Crystal	Space group	Case	Functional	Remark	Result
Tl2ThTe3 (thallium thorium telluride)	No. 11	point defect Va_Te, optimal growth conditions for forming the defect	ML-r2SCAN+rVV10 with HSE06 band edges	further charges may be stable	energy of defect formation with the Fermi level at the gap centre 1.95 eV
TeO3	No. 14	point defect Bi_O, optimal growth conditions for forming the defect	ML-r2SCAN with HSE06 band edges	further charges may be stable	energy of defect formation with the Fermi level at the gap centre 3.02 eV
Cu2GaAlSe2S2	No. 5	point defect Nb_Cu, optimal growth conditions for forming the defect	ML-r2SCAN with HSE06 band edges	further charges may be stable	energy of defect formation with the Fermi level at the gap centre 3.54 eV
GeO2	No. 14	point defect Li_i, optimal growth conditions for forming the defect	ML-r2SCAN with HSE06 band edges	further charges may be stable	energy of defect formation with the Fermi level at the gap centre 0.18 eV
MgZrAs2 (magnesium zirconium arsenide)	No. 122	point defect Va_Mg	an ML model of the study of a defect (r2SCAN, against HSE06's band edges, with one trapped carrier's self-interaction removed)	further charges may be stable	formation energy of the defect with the Fermi level at mid-gap, under growth conditions that favour it 2.14 eV
SrLa3SbSe4	No. 8	point defect Va_Sr, optimal growth conditions for forming the defect	ML-r2SCAN with HSE06 band edges	further charges may be stable	energy of defect formation with the Fermi level at the gap centre 1.52 eV
Ca2SnGeAs4	I-4	Al on Ca's site, in the growth that favours it most	ML-r2SCAN with HSE06 band edges	further charges may be stable	energy of defect formation with the Fermi level at the gap centre 1.34 eV
Zn3O2(CO3)	P21	N on O's site, in the growth that favours it most	ML-r2SCAN with HSE06 band edges	further charges may be stable	energy of defect formation with the Fermi level at the gap centre 2.74 eV
BaScLiTe3 (barium scandium lithium telluride)	No. 63	point defect Mg_Ba, optimal growth conditions for forming the defect	ML-r2SCAN+rVV10 with HSE06 band edges	further charges may be stable	energy of defect formation with the Fermi level at the gap centre 0.86 eV
Cu3V2O8	R-3m	O vacancy, in the growth that favours it most	ML-r2SCAN with HSE06 band edges	further charges may be stable	energy of defect formation with the Fermi level at the gap centre 1.26 eV
Ga35VN36 (gallium vanadium nitride)	No. 2	point defect Na_N, optimal growth conditions for forming the defect	ML-r2SCAN with HSE06 band edges	further charges may be stable	energy of defect formation with the Fermi level at the gap centre 3.49 eV
MgMoTeO6	No. 18	point defect Mn_Mg, optimal growth conditions for forming the defect	ML-r2SCAN+rVV10 with HSE06 band edges	further charges may be stable	energy of defect formation with the Fermi level at the gap centre -0.06 eV
La2ScAlO6	P21/c	Nd on Sc's site, in the growth that favours it most	ML-r2SCAN with HSE06 band edges	further charges may be stable	energy of defect formation with the Fermi level at the gap centre 1.91 eV
Ca3AlN3 (calcium aluminum nitride)	No. 14	point defect Si_Al, optimal growth conditions for forming the defect	ML-r2SCAN with HSE06 band edges	further charges may be stable	energy of defect formation with the Fermi level at the gap centre 0.35 eV
BaGa(BO3)F2	No. 176	point defect H_i, optimal growth conditions for forming the defect	ML-r2SCAN with HSE06 band edges	further charges may be stable	energy of defect formation with the Fermi level at the gap centre 1.32 eV
K3AlTe3 (potassium aluminum telluride)	No. 5	point defect La_Te, optimal growth conditions for forming the defect	ML-r2SCAN+rVV10 with HSE06 band edges	further charges may be stable	energy of defect formation with the Fermi level at the gap centre 3.25 eV
Tl3PbCd2F9	P-3m1	Pb on F's site, in the growth that favours it most	ML-r2SCAN with HSE06 band edges	further charges may be stable	energy of defect formation with the Fermi level at the gap centre 2.51 eV
Ba3(BO3)As	No. 194	point defect N_O, optimal growth conditions for forming the defect	ML-r2SCAN with HSE06 band edges	further charges may be stable	energy of defect formation with the Fermi level at the gap centre 0.79 eV
TlSc(SO4)2	No. 164	point defect S_O, optimal growth conditions for forming the defect	ML-r2SCAN with HSE06 band edges	further charges may be stable	energy of defect formation with the Fermi level at the gap centre 1.96 eV
Ba3Si2As4	No. 15	point defect Al_As, optimal growth conditions for forming the defect	ML-r2SCAN+rVV10 with HSE06 band edges	further charges may be stable	energy of defect formation with the Fermi level at the gap centre 2.58 eV
Cu3TaS4 (copper tantalum sulfide)	No. 31	point defect N_S	an ML model of the study of a defect (r2SCAN, against HSE06's band edges)	further charges may be stable	formation energy of the defect with the Fermi level at mid-gap, under growth conditions that favour it 1.85 eV
Y2Si2O7	No. 14	point defect H_i	an ML model of the study of a defect (r2SCAN, against HSE06's band edges)	further charges may be stable	formation energy of the defect with the Fermi level at mid-gap, under growth conditions that favour it 1.31 eV
Sr2TeF2	No. 139	point defect N_Te, optimal growth conditions for forming the defect	ML-r2SCAN with HSE06 band edges	further charges may be stable	energy of defect formation with the Fermi level at the gap centre 2.28 eV
TaVS6 (tantalum vanadium sulfide)	No. 2	point defect Ta_i, optimal growth conditions for forming the defect	ML-r2SCAN with HSE06 band edges	further charges may be stable	energy of defect formation with the Fermi level at the gap centre 2.94 eV